{"compound": "CaGd₂Pb₂O₈", "space_group": "P2₁/c", "system": "Gd on the Pb site", "method": "ML-r²SCAN with HSE06 band edges", "remark": "further charges may be stable", "(0/-) defect level above the top of the valence band [eV]": 1.0}
{"compound": "Sr2ScMn2Cu3As6", "space_group": "I-4m2", "system": "(116) surface", "method": "ML-DFT-r2SCAN", "surface formation energy [J/m^2]": 0.7}
{"compound": "La₂HfTa₂", "space_group": "Cmmm", "method": "ML-DFT-r2SCAN", "enthalpy of formation [eV/atom]": 0.2}
{"compound": "LiWMoO₃(PO₄)₂", "space_group": "Cm", "method": "ML-r²SCAN+U", "mh [m₀]": 5}
{"compound": "MoSSe monolayer (Se side down) supported on TiSe₂", "method": "ML-r²SCAN+rVV10", "rigid work of separation [J/m^2]": 0.3}
{"compound": "cubic ZnS(110)/cubic Si(110) heterojunction, lattice match 4", "method": "ML-r²SCAN+rVV10 with HSE06 band edges", "valence band step from Si to ZnS [eV]": -1.7}
{"compound": "Cd₃SnPd₂F₁₈", "space_group": "P-1", "system": "Pd on the Cd site", "method": "ML-DD-RSH-CAM", "remark": "further charges may be stable", "(0/-) defect level above the top of the valence band [eV]": 5.8}
{"compound": "amorphous Te68Ta23Ti9 oxide", "method": "ML-r²SCAN with HSE06's shift", "remark": "a learned potential made the glass; this method failed a lab check", "estimated Tauc gap [eV]": 3.7}
{"compound": "Ca₂YAu₂", "space_group": "P4/mbm", "method": "ML-DFT-r2SCAN", "ωp [eV]": 2.9}
{"compound": "Ba₃YPd₂O₉", "space_group": "P6₃/mmc", "method": "ML-DFT-HSE06", "estimated energy gap [eV]": 0.0}
{"compound": "(100)-oriented LuP₃Se₉ surface", "space_group": "P2₁/c", "system": "from the bulk band edges", "method": "ML-DFT-r2SCAN", "valence band maximum below the vacuum level [eV]": 6.0}
{"compound": "interface of Na₀.₅K₀.₅SbO₃ with Ba₀.₅Pb₀.₅Sn₀.₂₅Ti₀.₇₅O₃, (001) orientation, at the in-plane lattice constant of SrZr₀.₇₅Sn₀.₂₅O₃", "method": "an ML model of a dielectric-dependent hybrid + spin-orbit coupling", "remark": "this method failed a lab check", "valence band step from Ba₀.₅Pb₀.₅Sn₀.₂₅Ti₀.₇₅O₃ to K₀.₅Na₀.₅SbO₃ [eV]": -0.8}
{"compound": "NaLiThZnS4", "space_group": "Cm", "method": "ML-r²SCAN+rVV10", "remark": "without LO-TO splitting", "highest Γ-point phonon frequency [cm^-1]": 383}
{"compound": "Cs₂PbSi", "space_group": "I4₁/a", "system": "Sr dopant on a Cs site", "method": "ML-DFT-HSE06", "remark": "further charges may be stable", "(+/0) defect level above the top of the valence band [eV]": 1.2}
{"compound": "C16H6O10Mo2", "space_group": "P1", "method": "ML-DFT-HSE06", "estimated energy gap [eV]": 3.0}
{"compound": "InF3", "space_group": "C2/m", "system": "(001) surface", "method": "ML-r²SCAN+rVV10", "valence band maximum below the vacuum level [eV]": 10.2}